triclinic Ca1 Li14 O17 Sn2 Ta2 (space group P-1) was studied in ML-r2SCAN shifted to the HSE06 gap, where its RI (long-wavelength limit) equals 1.82. Within ML-r2SCAN+rVV10 shifted to the HSE06 gap, triclinic C18H17FN2O (space group P-1) is found to have a RI (long-wavelength limit) of 1.79. trigonal F6 Ge1 Na1 Rb1 (space group P312) was studied in ML-r2SCAN shifted to the HSE06 gap, where its RI (long-wavelength limit) equals 1.370. Within ML-r2SCAN shifted to the HSE06 gap, monoclinic Cd3 Sb4 Se12 Zn3 (space group P2/m) is found to have a RI (long-wavelength limit) of 3.13. cubic Br3 Rb1 Sr1 (space group I2_13) was studied in ML-r2SCAN+rVV10 shifted to the HSE06 gap, where its RI (long-wavelength limit) equals 1.66. Rb3BaThSb3S12 (space group Cmce) was studied in ML-r2SCAN shifted to the HSE06 gap, where its RI (long-wavelength limit) equals 2.33. TiRuO4 (space group Pc) was studied in ML-r2SCAN shifted to the HSE06 gap, where its RI (long-wavelength limit) equals 3.11. Within ML-r2SCAN shifted to the HSE06 gap, cubic C2 F12 Si5 (space group P-43m) is found to have a RI (long-wavelength limit) of 1.434. triclinic C19H18ClNO (space group P-1) was studied in ML-r2SCAN+rVV10 shifted to the HSE06 gap, where its RI (long-wavelength limit) equals 1.80. elpasolite Cs2KGdCl6 was studied in ML-r2SCAN+rVV10 shifted to the HSE06 gap, where its RI (long-wavelength limit) equals 1.587. cubic Al5 Cu1 Se8 (space group F-43m) was studied in ML-r2SCAN shifted to the HSE06 gap, where its RI (long-wavelength limit) equals 2.66. Within ML-r2SCAN shifted to the HSE06 gap, Tl4SnSi2S6 (space group C2) is found to have a RI (long-wavelength limit) of 2.81. Within ML-r2SCAN+rVV10 shifted to the HSE06 gap, orthorhombic P7 Sn1 (space group Pbcm) is found to have a RI (long-wavelength limit) of 3.40. Within ML-r2SCAN+rVV10 shifted to the HSE06 gap, monoclinic Cs2 P4 S7 (space group P2_1/c) is found to have a RI (long-wavelength limit) of 2.21. Within ML-r2SCAN+rVV10 shifted to the HSE06 gap, monoclinic H6 I2 Mg1 N2 (space group C2/m) is found to have a RI (long-wavelength limit) of 1.80. monoclinic Ge2 P3 Sb1 Zn2 (space group C2) was studied in ML-r2SCAN+rVV10 shifted to the HSE06 gap, where its RI (long-wavelength limit) equals 3.42. Within ML-r2SCAN shifted to the HSE06 gap, orthorhombic Ba2 Sc2 Te5 (space group Cmcm) is found to have a RI (long-wavelength limit) of 2.87. monoclinic Br2 Cl1 H13 N18 (space group C2) was studied in ML-r2SCAN+rVV10 shifted to the HSE06 gap, where its RI (long-wavelength limit) equals 1.74. Within ML-r2SCAN shifted to the HSE06 gap, orthorhombic Na6 O9 Se2 (space group Pnna) is found to have a RI (long-wavelength limit) of 1.583. monoclinic H20 N18 O8 P2 Tl1 (space group C2) was studied in ML-r2SCAN+rVV10 shifted to the HSE06 gap, where its RI (long-wavelength limit) equals 1.74. Within ML-r2SCAN shifted to the HSE06 gap, triclinic Bi2 Cl12 Eu1 Yb1 (space group P1) is found to have a RI (long-wavelength limit) of 1.95. Ag2ZnH4 (space group I4/mmm) was studied in ML-r2SCAN shifted to the HSE06 gap, where its RI (long-wavelength limit) equals 2.36. Within ML-r2SCAN+rVV10 shifted to the HSE06 gap, MgCd3S4 (space group P-43m) is found to have a RI (long-wavelength limit) of 2.21. Ag2CuP4O12 (space group P-1) was studied in ML-r2SCAN shifted to the HSE06 gap, where its RI (long-wavelength limit) equals 1.65.